Calculated results with some random noise added

* bulk hexagonal BN, B replacing a N atom: approximate HSE06 thermodynamic charge transition level (0/-1) from the valence band 2.97 eV
* ZrO2 [P21/c], C interstitial carrying total charge -2, monoclinic: approximate r2SCAN migration barrier (within the (1 0 0) plane) 2.05 eV